Machine-learning estimates, not calculations

[ML-estimated HSE06 hybrid DFT] silicon (Si) (Fd-3m), Ge_i diffusion, diamond-cubic, q = -2: migration barrier = 0.79 eV
[ML-estimated HSE06 hybrid DFT] low quartz (silica), (Mg_Si + Cu_Si) complex: complex binding energy (neutral defects, isolated defects minus complex) = 2.82 eV
[ML-HSE06 hybrid DFT] zinc-blende GaAs (F-43m), P on As's site next to interstitial Li: complex binding energy ((P_As-Li_i) (q = +1) formed from P_As (q = 0) + Li_i (q = +1), isolated defects minus complex) = -0.07 eV
[estimated HSE06 hybrid DFT] wurtzite gallium nitride, (Be_i + Hf_Ga) complex: complex binding energy (Fermi energy at the conduction band edge, isolated defects minus complex) = -0.18 eV